Estimates, from a fitted model

A: Hg3 K2 S4 has an ML-estimated fundamental gap of 2.49 eV.

A: Br4 I2 K2 Pd1 has an ML-estimated fundamental gap of 1.22 eV.

A: P3 Rb1 [#140] has an ML-estimated enthalpy of formation from the elements of -0.28 eV/atom.

A: LaTiVO6 has an ML-estimated dielectric constant of 25.

A: B1 Mo1 O6 Y1 has an ML-estimated mean atomic volume of 12.02 Å³ per atom.

A: Zn0.75Be0.25Se has an ML-estimated fundamental gap of 3.15 eV.

A: Ti2Bi2S2O5 has an ML-estimated fundamental gap of 1.57 eV.

A: I1 S1 has an ML-estimated melting temperature T_m of 320 kelvins.